Formula, Method, Remark, Result
film of P-3m1 SnSe2 (0001) on Pbcm PbO (100), ML-r²SCAN+rVV10 with HSE06 band edges, -, ΔE_v (SnSe2 relative to PbO) -0.39 eV
Fm-3m CaS(100) on P-3m1 Mg3Nb6O11(10-10), ML-r²SCAN+rVV10 with HSE06 band edges, -, ΔE_v (CaS relative to Mg3Nb6O11) -1.86 eV
film of P-6m2 InSe (0001) on Pnnm FeAs2 (101), ML-r²SCAN+rVV10 with HSE06 band edges, -, ΔE_v (InSe relative to FeAs2) -0.41 eV
Fm-3m Li2Te(110) on F-43m HoNiSb(100), ML-r²SCAN+rVV10 with HSE06 band edges, 4f levels left out, ΔE_v (Li2Te relative to HoNiSb) -1.93 eV
film of Cmc2_1 BaZnF4 (110) on C2/m Ga4GeO8 (001), ML-r²SCAN+rVV10 with HSE06 band edges, -, ΔE_v (BaZnF4 relative to Ga4GeO8) -0.66 eV
film of P6_3/mmc BN (0001) on P3_121 BiPO4 (0001), ML-r²SCAN+rVV10 with HSE06 band edges, -, ΔE_v (BN relative to BiPO4) 1.44 eV
film of Fm-3m BaO (100) on F-43m CdSe (110), ML-r²SCAN+rVV10 with HSE06 band edges, -, ΔE_v (BaO relative to CdSe) -0.19 eV
"film of I4/mmm Ba4Sb2O (001) on I-4 Cu2ZnSnS4 (001), fit 2", ML-r²SCAN+rVV10 with HSE06 band edges, -, ΔE_v (Ba4Sb2O relative to Cu2ZnSnS4) 0.96 eV
"film of Pnma BaCO3 (001) on Pm-3m BaSnO3 (110), fit 2", ML-r²SCAN+rVV10 with HSE06 band edges, -, ΔE_v (BaCO3 relative to BaSnO3) 0.55 eV
film of P6_3mc AlN (11-20) on R3m GeTe (11-20), ML-r²SCAN+rVV10 with HSE06 band edges, -, ΔE_v (AlN relative to GeTe) -2.70 eV
film of Fdd2 PdF4 (100) on P4/nmm WO3 (001), ML-r²SCAN+rVV10 with HSE06 band edges, -, ΔE_v (PdF4 relative to WO3) -0.81 eV
film of F-43m BeTe (111)B on Fd-3m Sn (111), ML-r²SCAN+rVV10 with HSE06 band edges, -, ΔE_v (BeTe relative to Sn) -0.91 eV
film of I4/mcm Ba3SiO5 (001) on Fm-3m LiCl (100), ML-r²SCAN+rVV10 with HSE06 band edges, -, ΔE_v (Ba3SiO5 relative to LiCl) 2.79 eV
P21/c La2Si2O7(011) on P3121 GeO2(10-11), ML-r²SCAN+rVV10 with HSE06 band edges, -, ΔE_v (La2Si2O7 relative to GeO2) 1.55 eV
film of P-3m1 BaMg2As2 (10-11) on I4/mmm SnF4 (001), ML-r²SCAN+rVV10 with HSE06 band edges, -, ΔE_v (BaMg2As2 relative to SnF4) 5.38 eV
film of Fm-3m CaS (100) on Fd-3m La2Zr2O7 (110), ML-r²SCAN+rVV10 with HSE06 band edges, -, ΔE_v (CaS relative to La2Zr2O7) 1.76 eV